These notes report only estimates from a machine-learned model of what the named methods would give, not calculations or measurements. Some random noise has been added.

For the interface between Sn(100) and ZrO2(110) (polar orthorhombic hafnia structure) containing 1.2e15 atoms/cm² of F (remark: this method failed a lab check: a work of adhesion's change between two substrates), the relaxed work of separation (cost per unit area of detaching the film, with the impurity on the more favourable face) at the ML-predicted r2SCAN+rVV10 level of theory is about 2.0 J/m2.
The entry for an interface holding 1 ML of Cl between Sn(100) and Mo5Si3(101) (W5Si3 structure) (remark: not checked against measurements) records the ML-predicted r2SCAN relaxed work of separation (impurity left on the energetically preferred surface) as 0.44 J/m².
The ML-predicted r2SCAN+rVV10 data give the work of adhesion (energy per area to part the interface into relaxed surfaces, leaving the impurity where the energy is lower) for the Sr(001)/LaScO3(100) (orthorhombic perovskite structure) stack with Cl at 0.88 monolayer coverage between the layers (remark: this method failed a lab check: a work of adhesion's change between two substrates) as 1.0 J/m².
Here the interfacial work of separation (both surfaces relaxed, impurity retained by the one that binds it more strongly) for W(110) on Ni2Si(210) (Co2Si structure) with 7.3 atoms of H per square nanometre between them (remark: this method has passed no lab check, and failed one on pairs that react) is given by ML-predicted r2SCAN+rVV10 as 3.2 J/m².
